Estimates from a network trained on simulations for possibly hypothetical materials (not first-principles results)

Within ML-r2SCAN+rVV10, InPuSb2S5 in Immm is found to have an elastic stiffness C11 of 88 GPa.

OPdAu in Cmcm was studied in ML-DFT (r2SCAN), where its elastic stiffness C11 equals 171 GPa.

Within ML-DFT (r2SCAN), Ti₂Sr₃O₇ in No. 44 is found to have an elastic stiffness C11 of 261 GPa.

TaNb3Se8 in R-3m was studied in ML-r2SCAN+rVV10, where its elastic stiffness C11 equals 131 GPa.

Zn₄Ba₂Ge₃S₁₂ in No. 19 was studied in ML-r2SCAN+rVV10, where its elastic stiffness C11 equals 74 GPa.

Within ML-r2SCAN+rVV10, Sc₂SrSe₄ in No. 62 is found to have an elastic stiffness C11 of 105 GPa.

Within ML-r2SCAN+rVV10, NdCu2Sb2O4Se2 in I4/mmm is found to have an elastic stiffness C11 of 169 GPa.

Co₂Zr₈C in No. 12 was studied in ML-DFT (r2SCAN), where its elastic stiffness C11 equals 178 GPa.

Cr₄SnC₂Al in No. 187 was studied in ML-DFT (r2SCAN), where its elastic stiffness C11 equals 249 GPa.

Ti5CrGa2 in P-4m2 was studied in ML-DFT (r2SCAN), where its elastic stiffness C11 equals 211 GPa.

Zn₂Ir₂Sr in No. 97 was studied in ML-DFT (r2SCAN), where its elastic stiffness C11 equals 147 GPa.

Al₂BeSe₄ in No. 82 was studied in ML-r2SCAN+rVV10 and r2SCAN, where its elastic stiffness C11 equals 79 GPa.

Within ML-r2SCAN+rVV10, ScLiCs₂F₆ in No. 166 is found to have an elastic stiffness C11 of 63 GPa.

Within ML-DFT (r2SCAN), Mn2PdSnO6 in Pmmm is found to have an elastic stiffness C11 of 297 GPa.

Within ML-r2SCAN+rVV10, AlSiHgSbN₂ in No. 1 is found to have an elastic stiffness C11 of 200 GPa.

Within ML-DFT (r2SCAN), Zn3AlSb3 in P-6m2 is found to have an elastic stiffness C11 of 91 GPa.

Within ML-r2SCAN+rVV10, GaAlSe3 in C2/m is found to have an elastic stiffness C11 of 65 GPa.

InRu₃Ta₂ in No. 123 was studied in ML-DFT (r2SCAN), where its elastic stiffness C11 equals 328 GPa.

Within ML-DFT (r2SCAN), Nb8V6Si6Ge7Pt4 in Pmm2 is found to have an elastic stiffness C11 of 307 GPa.

Pt₂FeSc₃ in No. 148 was studied in ML-DFT (r2SCAN), where its elastic stiffness C11 equals 173 GPa.

SnCa₂Mg₅ in No. 71 was studied in ML-DFT (r2SCAN), where its elastic stiffness C11 equals 63 GPa.

Pt₅Ru₃ in No. 123 was studied in ML-DFT (r2SCAN), where its elastic stiffness C11 equals 503 GPa.

Ni₂ScB₂C in No. 139 was studied in ML-DFT (r2SCAN), where its elastic stiffness C11 equals 309 GPa.

Within ML-DFT (r2SCAN), Os₃CoTi₈ in No. 123 is found to have an elastic stiffness C11 of 336 GPa.